ML estimates for materials that may not exist.

Within ML-r2SCAN+rVV10, Rb6Ge2OS6 (P21/c) is found to have an effective mass of electrons of 0.4 mₑ.

Within ML-r²SCAN, monoclinic Li2Ca3MgSi2N6 (C2/m) is found to have an effective mass of electrons of 1.0 mₑ.

Within ML-r2SCAN with HSE06 band edges, a europium-on-scandium substitution in lutetium scandate (P63cm) (remark: further charges may be stable) is found to have an E(+/0) - E_VBM of 0.9 eV.

Within ML-r2SCAN+rVV10, monolayer HfS2 on As(0001) is found to have an unrelaxed work of adhesion of 0.3 J m⁻².

Within ML-r2SCAN+rVV10 with HSE06 band edges, CuZn(110) on Al2O3(0001) (corundum structure) is found to have an n-SBH of 5.0 eV.

hexagonal CaNiTl (P-62m) was studied in ML-r²SCAN, where its formation enthalpy equals -0.2 eV/atom.

Within ML-r²SCAN, a neutral N vacancy in Cr2MnSnN (P4/mmm) (N-rich) is found to have a formation enthalpy of 2.1 eV.

Within ML-r²SCAN, the (150) surface of orthorhombic Sr3Ca7Pd3SeO19 (Cmcm) is found to have a surface energy γ of 1.1 J m⁻².